Values estimated by a neural network for real and hypothetical materials:

a-Si0.63P0.23Zr0.14O2.115 | ML-r2SCAN+rVV10 (remark: a learned potential made the glass) | ρ: 2.63 g/cm³
monoclinic Na4Zn2Si3Se8S2 (space group C2/c) | ML-r2SCAN+rVV10 | estimated band-gap energy: 2.87 eV
TlYS2 (space group Fd-3m), (100) surface | an ML model of the study of adsorption in HSE06+D4 (starting from r2SCAN's structures) | energy of adsorption of OH from the D4-corrected HSE06 hybrid functional: 0.59 eV
orthorhombic ZnCdSe2 (space group Pmn21) | ML-r²SCAN | static dielectric constant κ: 9.9
orthorhombic Hf5Co8Rh2In5 (space group Ibam) | ML-r²SCAN | bulk modulus: 147 GPa
tetragonal TiIr3Al2(103) (space group P4/mmm) | an ML model of the study of adsorption in HSE06 (starting from r2SCAN's structures) | HSE06 adsorption energy of S: -2.80 eV
Ta0.76Al0.07B0.03P0.14 amorphous alloy | ML-r²SCAN (remark: a learned potential made the glass) | ρ: 14.17 g/cm³
orthorhombic Hf3InN(110) (space group Cmcm) | ML-r²SCAN | vacuum work function: 3.85 eV
cubic Na2Se (space group Fm-3m), Cl_{Se} defect, under the most favorable growth conditions for the defect | ML-r2SCAN+rVV10 with HSE06 band edges (remark: further charges may be stable) | defect formation energy at mid-gap: -0.59 eV
Zr3Mo2OsSi2N (space group Amm2) | ML-r²SCAN | bulk modulus: 223 GPa
Sn3SiO8 (space group Immm), (015) surface | ML-r²SCAN | IP: 7.66 eV
monoclinic Ba2AcFeO5 (space group P21/c) | ML-r2SCAN+U | hole effective mass: 13.2 mₑ
NbCr2–6H-SiC(0001) interface | ML-r2SCAN with HSE06 band edges (remark: this method failed a lab check) | Schottky barrier to the conduction band: 1.01 eV
monoclinic Y6VZnRu3O18 (space group P21/c) | ML-r²SCAN | orientation-averaged linear expansion coefficient α(300 K): 7.7 ×10⁻⁶ K⁻¹
tetragonal LiPtIn4 (space group I4/mcm), Pt_In + In_Pt antisite pair, charge: 0 | ML-r²SCAN | ΔE for site exchange of a nearby atom pair: 1.56 eV
amorphous Hf51In49 oxide | ML-r²SCAN (remark: a learned potential made the glass) | low-frequency dielectric constant: 18.0
orthorhombic CsBa2PuNi5O11 (space group Immm) | ML-r2SCAN+U | hole effective mass: 3.6 mₑ
tetragonal Mg4AlSbTe4 (space group I-4) | ML-r2SCAN and r2SCAN+rVV10 | static dielectric constant κ: 8.3
orthorhombic PdSi (space group Pnma), V_{Si}[0] defect, silicon-rich environment | ML-r²SCAN | defect formation energy: 0.71 eV
orthorhombic Zn2GaO2N (space group Cmc21), H_{i} defect | an ML model of the study of a defect (r2SCAN, against HSE06's band edges) (remark: further charges may be stable) | defect formation energy for a midgap Fermi level, minimized over the allowed atomic chemical potentials: 0.50 eV
monoclinic SrAgZn (space group C2/m) | ML-r²SCAN | G: 14.8 GPa
defect chalcopyrite ZnIn2Se4 | ML-HSE | estimated band-gap energy: 1.91 eV
interface of LaScO3 with NaSbO3 on a (001) BaTiO3 substrate | an ML model of a dielectric-dependent hybrid+SOC (remark: this method failed a lab check) | conduction-band offset (NaSbO3 minus LaScO3): -3.93 eV
Fm-3m Pt(100) on R-3m RbNdSe2(0001) | ML-r2SCAN+rVV10 (remark: this method failed a lab check) | ideal work of separation (W_sep): 0.57 J/m²